These calculated values have been blurred a little, so none is exact

We ran approximate HSE06 on the hafnium-carbon pair (Hf_{Al}–C_{Al}) in alpha-Al₂O₃ (remark: C_Al–Hf_Al(-2) has rearranged away from the named sites; C_Al–Hf_Al(-3) has rearranged away from the named sites; the host may rearrange around C_Al–Hf_Al(-3)) and found that its transition level above valence band (-2/-3) is 6 eV.

When the nitrogen-nitrogen pair (Nᵢ–Nᵢ) in m-HfO₂ is calculated with approximate HSE06 (remark: N_i can rearrange into a lower defect), the binding energy (positive if they attract) (N_i(-1) + N_i(-1) → N_i–N_i(-2)) is 1.46 eV.